Surrogate-model predictions for real and hypothetical materials

[ML-r2SCAN+rVV10] indium (001)/ML tungsten disulfide: rigid work of separation = 0.38 J/m²